Rough figures, taken from calculations and perturbed at random

Compound  Symmetry  Case  Method  Result
cubic ZnS  -  Cl on S's site next to Na on Zn's site  approximate HSE06  binding energy (positive if they attract) (between neutral defects) 4.39 eV
monoclinic HfO2  -  interstitially diffusing Pd with charge 0  approximate r2SCAN  migration barrier (within the (1 0 0) plane) 2.02 eV
Al2O3  C2/m  Mn in interstitial configuration with charge +2, θ-phase, unpaired electrons: 5  approximate HSE06  diffusion barrier (along [0 1 0]) 1.04 eV
α-quartz SiO2  P3221  C on Si's site next to interstitial O  approximate HSE06  energy lowering upon pairing, C_Si(0) + O_i(0) → C_Si–O_i(0) 0.63 eV